At the ML-r2SCAN+rVV10 level, a film of BaZrN<sub>2</sub>(001) (P4/nmm) on InGaO<sub>3</sub>(0001) (P6<sub>3</sub>/mmc) shows an interface dipole of -2.2 eV.
At the ML-r2SCAN+rVV10 level, a film of CuAl<sub>2</sub>(110) (I4/mcm) on Ga<sub>2</sub>O<sub>3</sub>(01-12) (R-3c) shows an interface dipole of 0.6 eV.
According to ML-r2SCAN+rVV10, a film of ThOTe(001) (P4/nmm) on Cu<sub>3</sub>NbS<sub>4</sub>(110) (P-43m) has an interface dipole of 0.0 eV.
According to ML-r2SCAN+rVV10, a film of MoSe<sub>2</sub>(0001) (P6<sub>3</sub>/mmc) on Sr<sub>2</sub>Ta<sub>2</sub>O<sub>7</sub>(010) (Cmcm) has an interface dipole of -0.1 eV.
At the ML-r2SCAN+rVV10 level, a film of Ag(111) (Fm-3m) on Ba<sub>2</sub>Bi<sub>2</sub>O<sub>5</sub>(10-1) (P2<sub>1</sub>/c) shows an interface dipole of 1.7 eV.
According to ML-r2SCAN+rVV10, P4/nmm NdSF(001) on I-4 InPS4(100) has an interface dipole of -0.1 eV.
At the ML-r2SCAN+rVV10 level, a film of GaN(11-20) (P6<sub>3</sub>mc) on Cu<sub>2</sub>CdSiS<sub>4</sub>(110) (Pmn2<sub>1</sub>) shows an interface dipole of 0.0 eV.
According to ML-r2SCAN+rVV10, a film of ScPt(110) (Pm-3m) on Sr<sub>2</sub>ZnN<sub>2</sub>(001) (I4/mmm) has an interface dipole of 2.8 eV.
At the ML-r2SCAN+rVV10 level, P4/nmm BaHI(001) on R-3 MnTiO3(0001) shows an interface dipole of 0.3 eV.
At the ML-r2SCAN+rVV10 level, Pm-3m MgPd(100) on I-42d AgGaS2(101) shows an interface dipole of -0.5 eV.
According to ML-r2SCAN+rVV10, P63/mmc AgAlO2(11-20) on F-43m AlSb(111)B has an interface dipole of -1.0 eV.
At the ML-r2SCAN+rVV10 level, a film of BaHfN<sub>2</sub>(001) (P4/nmm) on Ca<sub>2</sub>V<sub>2</sub>O<sub>7</sub>(101) (P-1) shows an interface dipole of -1.7 eV.
At the ML-r2SCAN+rVV10 level, P-6m2 WN(0001) on Ia-3 Sc2O3(110) shows an interface dipole of 2.9 eV.
At the ML-r2SCAN+rVV10 level, a film of MoSi<sub>2</sub>(001) (I4/mmm) on HfO<sub>2</sub>(210) (Pca2<sub>1</sub>) shows an interface dipole of 1.1 eV.
According to ML-r2SCAN+rVV10, R-3 MgPSe3(0001) on P43212 ZnP2(001) has an interface dipole of -0.3 eV.
At the ML-r2SCAN+rVV10 level, a film of HfZrO<sub>4</sub>(001) (P-1) [baddeleyite (001)] on AgAlS<sub>2</sub>(110) (I-42d) shows an interface dipole of -0.8 eV.